Machine-learning estimates, not calculations

## rock salt-structured LiF (001)–Rh (001) interface
surrogate r²SCAN+rVV10 results
remark: this method failed a lab check: a work of adhesion's change between two substrates
reversible work per unit area to separate the interface into two free surfaces: 0.48 J m-2

## tetragonal NbAs (001) grown on cubic LaPd3 (110)
surrogate r²SCAN+rVV10 results
work per unit area to separate the interface into two free surfaces: 3.47 J m-2